tetragonal ScIrRu2Mg (P4/mmm) was studied in ML-DFT (r2SCAN), where its R at λ = 633 nm equals 61.6 %.
cubic ZnCa3N (Pm-3m) was studied in ML-DFT (r2SCAN), where its R at λ = 633 nm equals 18.9 %.
tetragonal Sr2AgGe3Pd4 (P-4m2) was studied in ML-DFT (r2SCAN), where its R at λ = 633 nm equals 66.7 %.
Within ML-DFT (r2SCAN), tetragonal BaSrB2W6 (P4/mmm) is found to have a R at λ = 633 nm of 51.3 %.
Within ML-DFT (r2SCAN), Au2NiPt5 (Pbam) is found to have a R at λ = 633 nm of 71.8 %.
trigonal BiLa3Sb2 (P-3m1) was studied in ML-r2SCAN+rVV10, where its R at λ = 633 nm equals 36.5 %.
orthorhombic V5Te (Cmmm) was studied in ML-DFT (r2SCAN), where its R at λ = 633 nm equals 55.8 %.
Within ML-DFT (r2SCAN), sodalite-type SrB3C3 is found to have a R at λ = 633 nm of 23.6 %.